Predictions of a model fitted to DFT for possibly hypothetical materials.

SrMnO2 (P63mc), La on the Mn site by ML-HSE06 (remark: further charges may be stable) → (+/0) level relative to the valence band maximum 3.03 eV
Li5TaO5 (C2/m), Mg on the Li site by ML-r²SCAN with HSE06 band edges (remark: further charges may be stable) → (+/0) level relative to the valence band maximum 4.72 eV
Sr2W3O11 (C2), Cl on the O site by ML-HSE06 (remark: further charges may be stable) → (+/0) level relative to the valence band maximum 3.69 eV
Y2Mg2O5 (P-3m1), interstitial O by ML-HSE06 (remark: further charges may be stable) → (+/0) level relative to the valence band maximum 0.59 eV
SnGeC2O6 (P2/c), native O interstitial by ML-r²SCAN with HSE06 band edges (remark: further charges may be stable) → (+/0) level relative to the valence band maximum 0.78 eV
NbI3 (P-1), O on the I site by ML-HSE06 (remark: further charges may be stable) → (+/0) level relative to the valence band maximum 0.27 eV
CsAg5Te3 (P42/mnm), interstitial H by ML-r²SCAN+rVV10 with HSE06 band edges (remark: further charges may be stable) → (+/0) level relative to the valence band maximum 0.45 eV
Y4Si2O7S3 (I41/amd), Cr on the Y site by ML-HSE06 (remark: further charges may be stable) → (+/0) level relative to the valence band maximum 0.49 eV
BaSi7P10 (P1), Li on Ba's site by ML-HSE06 (remark: further charges may be stable) → (+/0) level relative to the valence band maximum 0.21 eV
Bi2SiO5 (Cmc21), Cl on the O site by ML-DD-RSH-CAM (remark: further charges may be stable) → (+/0) level relative to the valence band maximum 4.75 eV
CaZnO2 (Pna21), native O interstitial by ML-r²SCAN with HSE06 band edges (remark: further charges may be stable) → (+/0) level relative to the valence band maximum 0.65 eV
Y2TiO5 (Pnma), N on O's site by ML-HSE06 (remark: further charges may be stable) → (+/0) level relative to the valence band maximum 1.89 eV
CaIn2O4 (Fd-3m), Ti on the Ca site by ML-DD-RSH-CAM (remark: further charges may be stable) → (+/0) level relative to the valence band maximum 4.80 eV
Nb2S9 (P-1), interstitial Li by ML-HSE06 (remark: further charges may be stable) → (+/0) level relative to the valence band maximum 1.25 eV
Ba5Nb4O15 (P-3m1), interstitial Ba by ML-r²SCAN with HSE06 band edges (remark: further charges may be stable) → (+/0) level relative to the valence band maximum 4.08 eV
zincblende MgS, interstitial Li by ML-r²SCAN with HSE06 band edges (remark: further charges may be stable) → (+/0) level relative to the valence band maximum 4.40 eV
Cu2CdSiTe2Se2 (Fmm2), Co on the Cu site by ML-DD-RSH-CAM (remark: further charges may be stable) → (+/0) level relative to the valence band maximum 1.33 eV
Na2PdGeS4 (I-42m), Ge antisite on the Na site by ML-r²SCAN with HSE06 band edges (remark: further charges may be stable) → (+/0) level relative to the valence band maximum 1.56 eV
pyrite-type ZnO2, Cl on the O site by ML-HSE06 (remark: further charges may be stable) → (+/0) level relative to the valence band maximum 0.93 eV
Li2W2O7 (P-1), Mg on Li's site by ML-r²SCAN with HSE06 band edges (remark: further charges may be stable) → (+/0) level relative to the valence band maximum 3.85 eV
Na2GeO3 (Cmc21), Na antisite on the Ge site by ML-r²SCAN with HSE06 band edges (remark: further charges may be stable) → (+/0) level relative to the valence band maximum 0.94 eV
MgCO3 (R-3c), Cl on the O site by ML-r²SCAN with HSE06 band edges (remark: further charges may be stable) → (+/0) level relative to the valence band maximum 4.71 eV
SiS2 (I-42d), Ti on the Si site by ML-HSE06 (remark: further charges may be stable) → (+/0) level relative to the valence band maximum 0.01 eV
Pb3GeO5 (P21), Ga on Pb's site by ML-HSE06 (remark: further charges may be stable) → (+/0) level relative to the valence band maximum 2.12 eV